ML-r²SCAN+rVV10 gives monoclinic Li3Ho3InAuS8 in P21/m (remark: 4f levels left out) a predicted band gap of 1.51 eV.
ML-r²SCAN+U predicts that monoclinic Ba2MnPdO6 in P21/c has a shear modulus of 44.0 GPa.
ML-DFT-r2SCAN gives triclinic AcTmNbVO8 in P-1 (remark: without LO-TO splitting) a highest zone-center phonon of 891 cm-1.
ML-r²SCAN on a learned potential's paths predicts that Cd migration by the vacancy mechanism in Cd3SmAlO6 in R-3c (charge: 2, path: the easiest) has a migration barrier of 1.05 eV.
ML-DFT-r2SCAN predicts that monoclinic Y2MgIn2 in C2/m has a formation energy of -0.50 eV/atom.
ML-r²SCAN+rVV10 predicts that monoclinic OsAsSe in P21/c (calculated at 300 K) has an isotopically pure lattice thermal conductivity of 30.8 W/(m K).
ML-DFT-HSE06 predicts that trigonal K4PtHf4O12 in P-3m1 has a static dielectric constant of 15.8.
ML-DFT-r2SCAN predicts that Ca2Ir4Sn3Ge in P-4m2 has a plasma frequency of 3.65 eV.
ML-r²SCAN with HSE06 band edges gives Zn incorporated on the Cu sublattice in tetragonal CuPN2 in I-42d (remark: further charges may be stable) a transition level above valence band (+1/0) of 3.28 eV.
ML-DFT-r2SCAN gives the ZrGa/AlN (000-1) contact an interface energy of 2.06 J/m².
ML-r²SCAN+rVV10 predicts that amorphous Pr49Ta33Ti18 oxide (remark: a learned potential made the glass) has a density of 6.69 g/cm³.
ML-r²SCAN+rVV10 with HSE06 band edges predicts that monolayer SnO on NbC(100) (remark: this method failed a lab check) has an electron barrier of 1.34 eV.
ML-r²SCAN+rVV10 gives a bcc W (111)/orthorhombic La3TaO7 (001) stack, lattice match 2 (remark: this method failed a lab check) a work of separation of 2.30 J/m².
ML-r²SCAN+rVV10 with HSE06 band edges gives MoTe2 monolayer/Zn (0001) (remark: this method failed a lab check) an electron barrier of 0.49 eV.
ML-DFT-HSE06 predicts that monoclinic RbBiCl4 in P2/c has a predicted band gap of 4.47 eV.
ML-DFT-r2SCAN predicts that hexagonal Ti2AlB3O10 in P63cm has a bulk modulus of 196 GPa.
ML-r²SCAN+rVV10 gives a cubic CsAu (110)/tetragonal BaSrTi2O6 (110) [perovskite (100)] stack (remark: this method failed a lab check) a work of separation of 0.84 J/m².
ML-r²SCAN+rVV10 gives Hf (0001)/monoclinic tungsten trioxide-structured WO3 (010) (remark: this method failed a lab check) a work of separation of 3.61 J/m².
ML-DFT-r2SCAN predicts that monoclinic Ba14IrPb7 in C2/m has a shear modulus of 11.1 GPa.
ML-DFT-r2SCAN gives amorphous silicon gallium oxide (Si0.7Ga0.3O1.85) (remark: a learned potential made the glass) a static dielectric constant of 5.14.
an ML model of the study of adsorption in HSE06+D4 (starting from r²SCAN's structures) gives the (221) facet of orthorhombic Pd5Ga3 in Cmmm an adsorption energy of CO by HSE06+D4 of -1.34 eV.
ML-r²SCAN+rVV10 predicts that trigonal Ca6Y10Mg6InPd2 in P3m1 has a formation energy of -0.22 eV/atom.
ML-DFT-HSE06 predicts that amorphous SiTaMgON (31.8 at.% Si, 3.7 at.% Ta, 1.9 at.% Mg, 38.2 at.% O and 24.4 at.% N) (remark: a learned potential made the glass) has a predicted gap with tail states of 3.49 eV.
ML-r²SCAN with HSE06 band edges predicts that Mg on In's site in InAlN2 in I-42d (remark: further charges may be stable) has a transition level above valence band (0/-1) of 0.56 eV.
ML-PBEsol + spin-orbit coupling predicts that orthorhombic TaW3 in Immm has a resistivity at 300 K of 4.9 μΩ cm.
ML-DFT-r2SCAN gives orthorhombic Ba2Pd4Si3 in Cmce a predicted band gap of 0.00 eV.
ML-r²SCAN+rVV10 gives monoclinic TlRbCu2Se2 in P21/m an electron effective mass of 0.41 m_e.
ML-DFT-r2SCAN gives trigonal Cs2K3Fe5Cu3Pd2Se10 in P-3m1 a formation energy of -0.72 eV/atom.
ML-r²SCAN+rVV10 gives BL MnNBr (remark: this method failed a lab check) a work of separation of 0.246 J/m².
ML-DFT-r2SCAN gives the crystalline AlVC2/amorphous HfSiO4 interface (remark: a learned potential made the glass; this method failed a lab check) an effective work function of 3.93 eV.
ML-r²SCAN with HSE06 band edges gives a Li vacancy in orthorhombic Li3MnO4 in Pnma (remark: further charges may be stable) a transition level above valence band (+1/0) of 0.65 eV.
ML-DFT-r2SCAN gives trigonal MgIn2Se3 in P3m1 a hole mass of 0.64 m_e.